Machine-learning estimates, not calculations

{"compound": "Fd-3m CoCr2O4(100) on P4/nmm BiOF(001)", "method": "ML-r²SCAN+rVV10", "interface separation energy [J/m2]": 1.04}
{"compound": "film of CoSi (111) [P2_13] on MgCl2 (0001) [P-3m1]", "method": "ML-r²SCAN+rVV10", "remark": "this method failed a lab check: work of separation", "interface separation energy [J/m2]": 0.67}